Within ML-r2SCAN, SrY$_{2}$Pd$_{4}$Ge$_{4}$ (strontium yttrium palladium germanide) [Immm] is found to have a reflectivity at 450 nm of 41.5 %.

intermetallic NaRhAu$_{5}$ [P2$_{1}$/c] was studied in ML-r2SCAN+rVV10, where its reflectivity at 450 nm equals 54.2 %.

ordered Ti$_{4}$ZnIn$_{0.5}$Ga$_{0.5}$SiB [Cm] was studied in ML-r2SCAN, where its reflectivity at 450 nm equals 46.7 %.

Within ML-r2SCAN, NdRu2B2 [Fddd] is found to have a reflectivity at 450 nm of 49.1 %.

Within ML-r2SCAN, LaSi2 [P6/mmm] is found to have a reflectivity at 450 nm of 49.8 %.

Nd3Ni6Si2 [Im-3m] was studied in ML-r2SCAN, where its reflectivity at 450 nm equals 51.0 %.

Mg13Sn2Au5 [Pm-3m] was studied in ML-r2SCAN, where its reflectivity at 450 nm equals 63.3 %.

intermetallic YNiAg$_{2}$ [I4/mmm] was studied in ML-r2SCAN, where its reflectivity at 450 nm equals 53.9 %.

Within ML-r2SCAN, Ga$_{6}$Sn$_{2}$O (gallium tin oxide) [P4/mnc] is found to have a reflectivity at 450 nm of 79.8 %.

Within ML-r2SCAN, Sc6CrSe2S3 [C2/m] is found to have a reflectivity at 450 nm of 33.7 %.

Ca$_{2}$Zn$_{2}$GaPt$_{2}$Au [Cm] was studied in ML-r2SCAN, where its reflectivity at 450 nm equals 50.7 %.

LaRuPSe [P4/nmm] was studied in ML-r2SCAN, where its reflectivity at 450 nm equals 37.7 %.

Within ML-r2SCAN, La$_{2}$RhSi$_{2}$ (lanthanum rhodium silicide) [C2/m] is found to have a reflectivity at 450 nm of 45.5 %.

Within ML-r2SCAN, intermetallic La$_{2}$PdZn$_{7}$ [P$\bar{4}$m2] is found to have a reflectivity at 450 nm of 54.5 %.

intermetallic CuZn$_{6}$Ga [P4/mmm] was studied in ML-r2SCAN, where its reflectivity at 450 nm equals 79.1 %.

Within ML-r2SCAN, MnAl7Fe3Ni4Ru9 [C2/m] is found to have a reflectivity at 450 nm of 54.4 %.

intermetallic Ti$_{2}$TaIn$_{3}$ [Cmmm] was studied in ML-r2SCAN, where its reflectivity at 450 nm equals 45.7 %.

Y$_{3}$Mg$_{3}$ZnGaAg [R$\bar{3}$m] was studied in ML-r2SCAN, where its reflectivity at 450 nm equals 53.6 %.

Within ML-r2SCAN, TlTe2Ge [R-3m] is found to have a reflectivity at 450 nm of 58.3 %.

Ba2ErGe2 [I4/mmm] was studied in ML-r2SCAN, where its reflectivity at 450 nm equals 41.5 %.

Within ML-r2SCAN, ordered Sr$_{0.5}$Ca$_{0.5}$Co [Amm2] is found to have a reflectivity at 450 nm of 46.2 %.

Within ML-r2SCAN, BaCuS2 [R-3m] is found to have a reflectivity at 450 nm of 13.4 %.

Within ML-r2SCAN, intermetallic Ca$_{2}$CoZn$_{3}$ [P$\bar{1}$] is found to have a reflectivity at 450 nm of 60.1 %.

Ba$_{2}$ScAuN (barium scandium gold nitride) [P4/mmm] was studied in ML-r2SCAN+rVV10, where its reflectivity at 450 nm equals 29.4 %.

La2Zn2Au [P4/mbm] was studied in ML-r2SCAN, where its reflectivity at 450 nm equals 55.9 %.

intermetallic Ta$_{6}$ZrIr [Cmmm] was studied in ML-r2SCAN, where its reflectivity at 450 nm equals 53.1 %.

Within ML-r2SCAN, intermetallic LiBa$_{3}$Mg [Pmc2$_{1}$] is found to have a reflectivity at 450 nm of 48.0 %.

Within ML-r2SCAN, intermetallic Y$_{2}$Pd$_{5}$Pt$_{5}$ [Pmmm] is found to have a reflectivity at 450 nm of 59.6 %.

IrRh2ZnC [P4/mmm] was studied in ML-r2SCAN, where its reflectivity at 450 nm equals 54.2 %.

Within ML-r2SCAN, intermetallic Re$_{3}$Tc [P2/m] is found to have a reflectivity at 450 nm of 59.8 %.

Sc2Se [P-3m1] was studied in ML-r2SCAN+rVV10, where its reflectivity at 450 nm equals 34.8 %.

Mg3Zr7PdAu5 [P4mm] was studied in ML-r2SCAN, where its reflectivity at 450 nm equals 55.7 %.